Learned estimates of DFT results for materials that may not exist (not simulated directly).

Calculations on amorphous Sc0.48Si0.23Ta0.21Sn0.08O1.86 with ML-r2SCAN+rVV10 (remark: a learned potential made the glass) yield a formation energy of -3.25 eV/atom.
With ML-DFT-r2SCAN, we obtain for amorphous Fe77Nb23 (remark: a learned potential made the glass) a formation energy of 0.15 eV/atom.